{"compound": "Mg5Te3S2", "space_group": "P-43m", "system": "(211) surface", "method": "ML-r²SCAN+D4", "surface energy per unit area [J/m2]": 0.62}
{"compound": "ScCo₄", "space_group": "R3̄m", "system": "(011̄8) face", "method": "ML-r2SCAN", "work function φ [eV]": 4.01}
{"compound": "Zr₂TiIn", "space_group": "C2/m", "system": "one indium and one titanium atom with their lattice sites swapped, charge: 0", "method": "ML-r2SCAN", "antisite pair formation energy (nearby sites) [eV]": 0.62}
{"compound": "Al₀.₇₃Bi₀.₂₇O₁.₅ glass", "method": "ML-r²SCAN+rVV10", "remark": "a learned potential made the glass", "Young's modulus E [GPa]": 106}
{"compound": "Li₄Sb₂Ca", "space_group": "R3̄m", "system": "(112̄0) face", "method": "ML-r2SCAN", "surface energy per unit area [J/m2]": 0.64}
{"compound": "MgNbCo3Ir", "space_group": "Pm", "method": "ML-r2SCAN", "intraband plasma frequency [eV]": 2.51}
{"compound": "LaTl₇", "space_group": "Fm3̄m", "system": "(210) face", "method": "ML-r2SCAN", "surface energy per unit area [J/m2]": 0.48}
{"compound": "La₁₁Ga₂₀BiO₄₈", "space_group": "F222", "method": "ML-HSE06", "predicted bandgap [eV]": 4.38}
{"compound": "Y₃Hf₁₁ScC₁₄", "space_group": "P3̄m1", "method": "ML-r2SCAN", "intraband plasma frequency [eV]": 2.82}
{"compound": "Mg₂TiS₄", "space_group": "Pnma", "method": "ML-HSE06", "electronic dielectric constant": 5.29}
{"compound": "amorphous Ga87Y13 oxide", "method": "an ML model of a learned potential", "density (d) [g/cm3]": 4.40}
{"compound": "HgIn6Te4", "space_group": "P-1", "method": "ML-HSE06+D3", "predicted bandgap [eV]": 0.00}
{"compound": "Nd₃IrO₇", "space_group": "Pm", "system": "neutral v_{Ir}, Ir-rich", "method": "ML-r2SCAN", "formation energy E_f [eV]": 5.21}
{"compound": "Cmcm VB(001) on F-43m AlP(110), fit 4", "method": "ML-r²SCAN+rVV10", "remark": "this method failed a lab check", "work of separation (WoS) [J/m2]": 2.57}
{"compound": "Zn₀.₂₅Cd₀.₃₁₂₅Mg₀.₄₃₇₅S–ZnSSe (Se content 37.5%) heterointerface (substrate: Zn₀.₆₈₇₅Cd₀.₃₁₂₅S(110))", "method": "ML-HSE06 + SOC", "remark": "this method failed a lab check", "valence band step from ZnS₀.₆₂₅Se₀.₃₇₅ to Zn₀.₂₅Cd₀.₃₁₂₅Mg₀.₄₃₇₅S [eV]": -0.64}
{"compound": "AuSn/O-terminated diamond (110) contact", "method": "ML-r²SCAN with HSE06 band edges", "remark": "this method failed a lab check", "n-type Schottky barrier height [eV]": 3.52}